TlMnBr₃ in Pnma; ML-r2SCAN+U+rVV10; effective mass (holes) 1.77 m_e
CrTiGeO₆ in P4₂nm; ML-r2SCAN+U+rVV10; effective mass (holes) 2.29 m_e
Mg₆Ni₃Fe₂O₁₂ in P3̄m1; ML-DFT (r2SCAN); effective mass (holes) 3.8 m_e
Cs₃NaW₂O₈ in P3̄m1; ML-DFT (r2SCAN); effective mass (holes) 9.2 m_e
Ac₃TaO₇ in Pnma; ML-DFT (r2SCAN); effective mass (holes) 3.10 m_e
Cs₃Au₃Bi₂ in Ibam; ML-DFT (r2SCAN); effective mass (holes) 0.91 m_e
MgCoSnO₄ in Imma; ML-DFT (r2SCAN); effective mass (holes) 4.2 m_e
CdGaAsS in Pmn2₁; ML-DFT (r2SCAN); effective mass (holes) 0.42 m_e
Y3BiO6 in P-1; ML-DFT (r2SCAN); effective mass (holes) 2.99 m_e
C₂₀H₁₄N₆PdO₄ in P1̄; ML-r2SCAN+rVV10; effective mass (holes) 9.9 m_e
LaCr7Ni6Ge6O30 in Cmmm; ML-r2SCAN+U; effective mass (holes) 7.3 m_e
Ca12In2Ga4Te6S15 in P4/mbm; ML-r2SCAN+rVV10; effective mass (holes) 1.19 m_e
C₂H₆NO₄CsS₂ in P2₁/c; ML-r2SCAN+rVV10; effective mass (holes) 18.1 m_e
K₂Co₃TaO₆ in C2/m; ML-DFT (r2SCAN); effective mass (holes) 3.9 m_e
OsSbSe in P2₁; ML-r2SCAN+rVV10; effective mass (holes) 1.26 m_e
Se₅H₁₁MnNO₆ in Cc; ML-r2SCAN+U+rVV10; effective mass (holes) 12.2 m_e
AcAlF₆ in R3̄; ML-DFT (r2SCAN); effective mass (holes) 6.9 m_e
TiNF in Cmc21; ML-r2SCAN+rVV10; effective mass (holes) 0.82 m_e
NaTl₂GaF₆ in Fm3̄m; ML-DFT (r2SCAN); effective mass (holes) 2.18 m_e
Cu₈Sc₂O₅(PO₄)₄ in P1; ML-r2SCAN+U; effective mass (holes) 14.3 m_e
Ba₂PuO₅(OH) in P1; ML-DFT (r2SCAN); effective mass (holes) 6.2 m_e
NaTl₃Zn₄Te₆ in C2/m; ML-r2SCAN+rVV10; effective mass (holes) 0.52 m_e
Bi₈MoPdWO₁₉ in Pm; ML-r2SCAN+U; effective mass (holes) 4.7 m_e
Li2CaGa2O5 in C222; an ML model of a calculation of effective masses (r2SCAN on HSE06's structure, without spin-orbit coupling); average effective mass of holes 3.11 m_e